A fitted model's guesses (not first-principles results):

Formula; Space group; Method; Result
BaRh4In2; I4/mcm; ML-r²SCAN; Poisson ratio 0.337
Ba1 Ge1 La2 O6; R3; ML-HSE06; predicted minimum direct band gap with spin-orbit coupling 5.35 eV